Estimates for ideal, clean interfaces

Im-3m Li(110) on P63mc AlN(11-20) by ML-predicted r²SCAN+rVV10 (remark: this method failed a lab check: work of separation) -> ideal work of separation (W_sep) 1.45 J/m²
PtGeSe(010) on top of As2O5(100) by ML-predicted r²SCAN+rVV10 -> ideal work of separation (W_sep) 0.89 J/m²
Fe(110) in contact with rock salt-structured LiF(001) by ML-predicted r²SCAN+rVV10 (remark: this method failed a lab check: a work of adhesion's change between two substrates) -> separation work 0.41 J/m²
Rh(111) on top of PtSn2(111) by ML-predicted r²SCAN+rVV10 -> ideal work of separation (W_sep) 2.68 J/m²
YAg(100) on top of Al(100) by ML-predicted r²SCAN+rVV10 -> ideal work of separation (W_sep) 2.53 J/m²
R3m NiS(02-21) on P63/mcm Hf5Ge3(10-10) by ML-predicted r²SCAN+rVV10 -> ideal work of separation (W_sep) 3.59 J/m²
Zr2Ni(211) on top of Pd3Te2(010) by ML-predicted r²SCAN+rVV10 -> ideal work of separation (W_sep) 3.33 J/m²
Ni2B(101) on top of Cu(111) by ML-predicted r²SCAN+rVV10 -> ideal work of separation (W_sep) 3.61 J/m²
Fm-3m Ni(111) on Fm-3m ErSb(100) by ML-predicted r²SCAN+rVV10 -> ideal work of separation (W_sep) 2.54 J/m²
V(100) on top of ScVO4(110) by ML-predicted r²SCAN+rVV10 (remark: this method failed a lab check: work of separation) -> ideal work of separation (W_sep) 2.4 J/m²
CoAl(110) in contact with N-terminated ε-Fe2N-structured Ta2N(−12−11) by ML-predicted r²SCAN+rVV10 (remark: this method has passed no lab check, and failed one on pairs that react) -> separation work 3.6 J/m²
TaC(100) on top of ZnP2(001) by ML-predicted r²SCAN+rVV10 (remark: this method failed a lab check: work of separation) -> ideal work of separation (W_sep) 0.92 J/m²
TiSb2(101) on top of La2O2Te(103) by ML-predicted r²SCAN+rVV10 (remark: this method failed a lab check: work of separation) -> ideal work of separation (W_sep) 0.84 J/m²
AcH2(110) on top of YSe(100) by ML-predicted r²SCAN+rVV10 -> ideal work of separation (W_sep) 1.18 J/m²
LiCl(100) on top of BaAgSb(10-10) by ML-predicted r²SCAN+rVV10 -> ideal work of separation (W_sep) 0.36 J/m²
FeAl3Si2(100) on top of TbTe(100) by ML-predicted r²SCAN+rVV10 -> ideal work of separation (W_sep) 1.1 J/m²